# Properties predicted by machine learning for materials that may not exist (not calculations)

Task: estimate the ML-r²SCAN+rVV10 result for melt-quenched amorphous Te-Ge-Ti (35 at.% Ge and 6 at.% Ti, balance Te) (remark: a learned potential made the glass).
Answer: E 25.7 GPa